1. Hf₃VIn₂N₂ [P3m1], (101̄0) facet: an ML model of the study of adsorption in HSE06 (starting from r²SCAN's structures) HSE06 adsorption energy of CO -1.5 eV
2. Pd₃CaZn₄ [P4/mmm], (104) facet: ML-RPBE DFT (RPBE) adsorption energy for H* -0.1 eV